compound & space group & case & method & remark & formation energy ΔE$_f$ with the Fermi level at the center of the bandgap [eV] \\
\hline
rhombohedral Bi$_6$TeO$_{12}$ & R-3 & Te-site As, in the growth that favours it most & ML-r2SCAN+rVV10 with HSE06 band edges & further charges may be stable & 0.7 \\
tetragonal CuGa$_2$BiTe$_2$ & I-4m2 & Cu-on-Ga antisite defect, in the growth that favours it most & ML-r2SCAN+rVV10 with HSE06 band edges & further charges may be stable & 0.5 \\